Surrogate-model predictions

| Crystal | Theory | Remark | Work of separation [J/m²] |
|---|---|---|---|
| tetragonal CuAu(101)/hexagonal lanthanum bromide (11-20) interface | ML-estimated r²SCAN+rVV10 | this method failed a lab check: work of separation | 0.44 |
| hexagonal samarium(0001)/tetragonal Mo3B2(110) interface | ML-estimated r²SCAN+rVV10 | - | 3.99 |
| cubic CoGa(110)/NaTl-type LiGa(110) interface | ML-estimated r²SCAN+rVV10 | - | 2.14 |
| monoclinic Nb2Se3(10-1)/cubic indium phosphide (110) interface | ML-estimated r²SCAN+rVV10 | this method failed a lab check: work of separation | 0.42 |
| hexagonal Mn5Ge3(10-10)/antifluorite diiridium phosphide (111) interface | ML-estimated r²SCAN+rVV10 | - | 3.16 |
| hexagonal Ta5N6(0001)/cubic LuMg(100) interface | ML-estimated r²SCAN+rVV10 | - | 3.4 |
| I4/mmm In(001) on P63/mcm Hf5Ge3(0001) | ML-estimated r²SCAN+rVV10 | - | 2.39 |
| tetragonal MnGa(001)/hexagonal niobium nitride (10-10) interface | ML-estimated r²SCAN+rVV10 | - | 3.16 |
| cubic lanthanum antimonide (100)/cubic sodium bromide (100) interface | ML-estimated r²SCAN+rVV10 | this method failed a lab check: work of separation | 0.24 |
| hexagonal titanium diboride (10-11)/monoclinic Nb2Se3(10-1) interface | ML-estimated r²SCAN+rVV10 | - | 1.17 |
| monoclinic Ni3Sn4(20-1)/fluorite-type PtIn2(111) interface | ML-estimated r²SCAN+rVV10 | - | 1.61 |
| tetragonal bismuth oxyselenide (112)/tetragonal Ag2BaGeS4(100) interface | ML-estimated r²SCAN+rVV10 | - | 0.41 |
| cubic TiIr3(111)/hexagonal molybdenum disulfide (0001) interface | ML-estimated r²SCAN+rVV10 | this method failed a lab check: work of separation | 1.93 |
| barium(110)/C-terminated Ti3AlC(111) interface | ML-estimated r²SCAN+rVV10 | this method has passed no lab check, and failed one on pairs that react | 2.08 |
| cubic ScPt(110)/trigonal titanium ditelluride (0001) interface | ML-estimated r²SCAN+rVV10 | - | 1.41 |
| rutile ruthenium dioxide (101)/orthorhombic V3B4(001) interface | ML-estimated r²SCAN+rVV10 | - | 4.39 |